Surrogate-model predictions for materials that may not exist.

With ML-HSE06, we obtain for amorphous Se-S-Ge-Ga-As (38 at.% S, 10 at.% Ge, 7 at.% Ga and 6 at.% As, balance Se) (remark: a learned potential made the glass) a predicted E_gap (excl. tail states) of 2.35 eV. Calculations on amorphous silicon scandium gallium oxide (Sc/(Si+Sc+Ga) = 0.15, Ga/(Si+Sc+Ga) = 0.13) with ML-HSE06 (remark: a learned potential made the glass) yield a predicted bandgap energy with band tails included of 5.69 eV. With ML-r2SCAN, we obtain for amorphous scandium silicon aluminum oxide (Si/(Sc+Si+Al) = 0.34, Al/(Sc+Si+Al) = 0.19) (remark: a learned potential made the glass) a predicted bandgap energy with band tails included of 4.25 eV. Calculations on amorphous Ge17Si16Se49Te18 with ML-r²SCAN+D3 (remark: a learned potential made the glass) yield a predicted E_gap (excl. tail states) of 1.53 eV. With ML-r2SCAN, we obtain for amorphous Ge83Ni17 oxynitride with 7% N (remark: a learned potential made the glass) a predicted bandgap energy with band tails included of 2.98 eV. Calculations on amorphous yttrium silicon aluminum oxide (Si/(Y+Si+Al) = 0.18, Al/(Y+Si+Al) = 0.17) with ML-r2SCAN (remark: a learned potential made the glass) yield a predicted bandgap energy with band tails included of 4.33 eV. With ML-r²SCAN+D3, we obtain for amorphous Se-Ga-Si (35 at.% Ga and 12 at.% Si, balance Se) (remark: a learned potential made the glass) a predicted E_gap (excl. tail states) of 2.01 eV. With ML-HSE06, we obtain for amorphous Y77As23 oxide (remark: a learned potential made the glass) a predicted bandgap energy with band tails included of 4.77 eV. Calculations on amorphous Se-Ge-Te (28 at.% Ge and 19 at.% Te, balance Se) with ML-r²SCAN+D3 (remark: a learned potential made the glass) yield a predicted E_gap (excl. tail states) of 1.43 eV. Calculations on amorphous Sb-Se-As-Te (28 at.% Se, 22 at.% As and 16 at.% Te, balance Sb) with ML-r²SCAN+D3 (remark: a learned potential made the glass) yield a predicted E_gap (excl. tail states) of 1.19 eV. With ML-r²SCAN+D3, we obtain for amorphous Te-As-Ga-Ge (23 at.% As, 14 at.% Ga and 13 at.% Ge, balance Te) (remark: a learned potential made the glass) a predicted E_gap (excl. tail states) of 1.09 eV. With ML-HSE06, we obtain for amorphous Ge63Sc37 oxide (remark: a learned potential made the glass) a predicted bandgap energy with band tails included of 4.83 eV. With ML-r²SCAN+D3, we obtain for amorphous S-As-Cd (13 at.% As and 8 at.% Cd, balance S) (remark: a learned potential made the glass) a predicted E_gap (excl. tail states) of 1.92 eV. Calculations on amorphous Se-Si-S-Sb (27 at.% Si, 19 at.% S and 11 at.% Sb, balance Se) with ML-HSE06 (remark: a learned potential made the glass) yield a predicted E_gap (excl. tail states) of 2.68 eV. With ML-r2SCAN, we obtain for amorphous Si69Ta25Al6 oxynitride with 35% N (remark: a learned potential made the glass) a predicted bandgap energy with band tails included of 2.44 eV. With ML-HSE06, we obtain for amorphous Te-Ge-Ga (12 at.% Ge and 7 at.% Ga, balance Te) (remark: a learned potential made the glass) a predicted E_gap (excl. tail states) of 1.23 eV.